Calculated results with some random noise added

monoclinic HfO2, nearest-neighbor pair of the O vacancy and substitutional C on the O sublattice
functional: approximate HSE06
complex binding energy for total charge +4: 0.38 eV